Estimates, from a fitted model

For each compound: ML-estimated volume per atom [Å^3]; ML-estimated modulus of compression [GPa]; ML-estimated Debye temperature [K]; ML-estimated shear modulus [GPa]; ML-estimated energy of formation [eV/atom]
Mg3BeGa8O16: 10.00 180 618 92 -2.53
NiZn2H2Cl3O2: 15.13 33 264 16.2 -1.28
Sr4P3BWO15: 13.48 80 422 40.1 -2.99
Tl2ZrS4 [P2_1, monoclinic]: 25.4 29 172 14.3 -0.97
Zr2Gd2S2O5: 16.06 130 411 67 -3.42
ReCe2KO6: 14.41 120 351 50.0 -2.91
BaAlF6: 13.10 55 336 27.2 -3.74
Ba2VOsO6: 12.98 170 381 67 -2.45
KH6C6SIO3.9Pd0.1: 13.46 12 217 6.2 -0.54
Fe6NbSi6: 11.94 200 648 129 -0.43
Na4Al5PIr4O18: 11.30 130 442 56 -2.26
EuAl8Cu4 [I4/mmm]: 15.73 100 431 63 -0.30
CeLi2H10Cl3O3: 11.79 24 349 14.5 -1.26
KBe4SbO7: 10.03 120 661 76 -2.64
BeKAs: 22.8 38 351 28.8 -0.50
Br7Dy2Rb: 34.4 15 128 7.3 -2.15
CoIrO6Sr2: 12.27 150 331 42.8 -1.99
BrErGd: 28.6 44 178 22.7 -1.23
Cs4MnS3O12: 18.04 29 237 14.6 -2.02
FeBS: 11.19 130 574 96 -0.44
EuGeSb2: 28.7 42 188 22.4 -0.60
CuVCs2Se4: 32.0 19 149 8.9 -1.00
Ta2FeK2Te6: 30.5 24 138 11.8 -0.62
AgLi4ON1.8P0.2H3: 10.52 30 386 20.6 -0.83
AuS3O9H3 [P21/c]: 12.83 17 219 8.1 -1.05
Al5CsO8: 13.15 90 536 55 -3.32
TbH5C4SN2O7: 10.36 34 344 17.0 -1.20
PbYbSr2Se6 [P2_1/c, monoclinic]: 27.6 47 188 19.9 -1.48
LiAlAsO5H: 9.56 90 600 62 -2.22
LaK3I6: 45.7 11 116 5.3 -1.69
Pb2BeCl10: 28.7 14 138 5.9 -1.01
V6Ca7Na5B3O29: 12.87 69 464 33.3 -2.81